Predictions of a model fitted to DFT for materials that may not exist:

KBaCoH6 (F-43m) was studied in ML-DFT (r2SCAN), where its directionally averaged lattice thermal conductivity κl at 300 K for a monoisotopic composition (Peierls–Boltzmann equation, r2SCAN) equals 6 W/m·K.
Within ML-r²SCAN+U, Gd14ZnFe9Sn7O46 (P312) (at 300 K) is found to have an isotopically pure lattice thermal conductivity of 2.9 W/m·K.
Ag6Be3Sb4Se9S3 (R3) (temperature: 300) was studied in ML-DFT (r2SCAN), where its directionally averaged lattice thermal conductivity κl at 300 K for a monoisotopic composition (Peierls–Boltzmann equation, r2SCAN) equals 0.4 W/m·K.
Within ML-DFT (r2SCAN), K2SO4 (Fddd) (at 300 K) is found to have an isotopically pure lattice thermal conductivity of 1.1 W/m·K.
K2S3O6 (F-43m) (at 300 K) was studied in ML-DFT (r2SCAN), where its isotopically pure lattice thermal conductivity equals 0.6 W/m·K.
CuAl3P2Te2 (P-4m2) was studied in ML-DFT (r2SCAN), where its directionally averaged lattice thermal conductivity κl at 300 K for a monoisotopic composition (Peierls–Boltzmann equation, r2SCAN) equals 12 W/m·K.
Pu2In2O7 (Fd-3m) (at 300 K) was studied in ML-DFT (r2SCAN), where its isotopically pure lattice thermal conductivity equals 3.0 W/m·K.
Within ML-DFT (r2SCAN), Ca16HfGe15O48 (P-1) is found to have a directionally averaged lattice thermal conductivity κl at 300 K for a monoisotopic composition (Peierls–Boltzmann equation, r2SCAN) of 6 W/m·K.
Within ML-DFT (r2SCAN), Mg4Be6In2O13 (Cc) (at 300 K) is found to have an isotopically pure lattice thermal conductivity of 12 W/m·K.
AgNbMoO6 (P-31c) (temperature: 300) was studied in ML-DFT (r2SCAN), where its directionally averaged lattice thermal conductivity κl at 300 K for a monoisotopic composition (Peierls–Boltzmann equation, r2SCAN) equals 1.4 W/m·K.
AgInO2 (R-3m) (at 300 K) was studied in ML-DFT (r2SCAN), where its isotopically pure lattice thermal conductivity equals 22 W/m·K.
Cs3BiU2S9 (P-3m1) was studied in ML-r²SCAN+rVV10, where its directionally averaged lattice thermal conductivity κl at 300 K for a monoisotopic composition (Peierls–Boltzmann equation, r2SCAN) equals 1.8 W/m·K.
Cu2S (Pn-3m) (at 300 K) was studied in ML-DFT (r2SCAN), where its isotopically pure lattice thermal conductivity equals 2.1 W/m·K.
Within ML-DFT (r2SCAN), Sr2DyGaTe5 (Cmc2_1) is found to have a directionally averaged lattice thermal conductivity κl at 300 K for a monoisotopic composition (Peierls–Boltzmann equation, r2SCAN) of 1.0 W/m·K.
Within ML-DFT (r2SCAN), Sr3Lu(BO3)3 (P-1) (at 300 K) is found to have an isotopically pure lattice thermal conductivity of 1.6 W/m·K.
Ba2Lu2O5 (P4/mmm) (at 300 K) was studied in ML-DFT (r2SCAN), where its isotopically pure lattice thermal conductivity equals 2.5 W/m·K.
Re4PdPtO16 (Fmm2) (at 300 K) was studied in ML-r²SCAN+U, where its isotopically pure lattice thermal conductivity equals 1.7 W/m·K.
Ca2OsH6 (Fm-3m) (at 300 K) was studied in ML-DFT (r2SCAN), where its isotopically pure lattice thermal conductivity equals 16 W/m·K.
Within ML-r²SCAN+rVV10, Mg4ZnTe5 (R3m) is found to have a directionally averaged lattice thermal conductivity κl at 300 K for a monoisotopic composition (Peierls–Boltzmann equation, r2SCAN) of 10 W/m·K.
Within ML-DFT (r2SCAN), C8H2Mn2O6 (R-3) is found to have a directionally averaged lattice thermal conductivity κl at 300 K for a monoisotopic composition (Peierls–Boltzmann equation, r2SCAN) of 1.8 W/m·K.
Tl6Se7 (P-6) (at 300 K) was studied in ML-r²SCAN+rVV10, where its isotopically pure lattice thermal conductivity equals 0.3 W/m·K.
C16H14O4 (P-1) was studied in ML-DFT (r2SCAN), where its directionally averaged lattice thermal conductivity κl at 300 K for a monoisotopic composition (Peierls–Boltzmann equation, r2SCAN) equals 1.8 W/m·K.
Within ML-DFT (r2SCAN), LiYZrON2 (Imm2) (at 300 K) is found to have an isotopically pure lattice thermal conductivity of 10 W/m·K.
LuCuO2 (R-3m) (at 300 K) was studied in ML-DFT (r2SCAN), where its isotopically pure lattice thermal conductivity equals 20 W/m·K.